Rough figures, taken from calculations and perturbed at random

- wurtzite GaN in P63mc, As_N-Ge_Ga complex: approximate HSE06 E_B (neutral) -0.01 eV
- HfO2 in Pca21, Ti on Hf's site next to interstitial H: approximate HSE06 (remark: some electrons of Ti_Hf–H_i(-6) may be the host's own; Ti_Hf–H_i(-6) may not be converged) (-3/-6) level measured from the valence band maximum 6.28 eV
- 4H-SiC in P63mc, Cl on C's site next to Sc on Si's site: approximate HSE06 binding energy for E_F pinned at the conduction band's bottom 0.55 eV